formula & space group & case & functional & remark & result \\
\hline
monoclinic OsNbO₄ & #4 & interstitial O, at the allowed chemical potentials that minimize its formation energy & ML-r2SCAN with HSE06 band edges & further charges may be stable & defect formation energy E^f for a mid-gap Fermi level 2.56 eV \\
orthorhombic Sr₂GaAlSe₅ & #36 & Cr-for-Al substitution, at the allowed chemical potentials that minimize its formation energy & ML-r2SCAN+rVV10 with HSE06 band edges & further charges may be stable & defect formation energy E^f for a mid-gap Fermi level 0.33 eV \\
rhombohedral Y₃InO₆ & #148 & Ga-for-In substitution, at the allowed chemical potentials that minimize its formation energy & ML-r2SCAN with HSE06 band edges & further charges may be stable & defect formation energy E^f for a mid-gap Fermi level 0.34 eV \\
Y2WSe6 & Aea2 & Mg on Y's site & an ML model of the study of a defect (r2SCAN, against HSE06's band edges) & further charges may be stable & mid-gap defect formation energy in the most favourable chemical-potential limit 0.75 eV \\
tetragonal MgBeSn₂As₄ & #82 & N in an interstitial position, at the allowed chemical potentials that minimize its formation energy & ML-r2SCAN+rVV10 with HSE06 band edges & further charges may be stable & defect formation energy E^f for a mid-gap Fermi level 3.69 eV \\
triclinic Na₂LiMgAlP₅ & #2 & Li on the P site, at the allowed chemical potentials that minimize its formation energy & ML-r2SCAN+rVV10 with HSE06 band edges & further charges may be stable & defect formation energy E^f for a mid-gap Fermi level 1.82 eV \\
Ag2AlBSe4 & I-4 & Ag vacancy, in the growth that favours it most & ML-r2SCAN with HSE06 band edges & further charges may be stable & defect formation energy E^f for a mid-gap Fermi level -0.31 eV \\
monoclinic Ba₂ZnSi₂O₇ & #15 & Al-for-Zn substitution, at the allowed chemical potentials that minimize its formation energy & ML-r2SCAN with HSE06 band edges & further charges may be stable & defect formation energy E^f for a mid-gap Fermi level -0.73 eV \\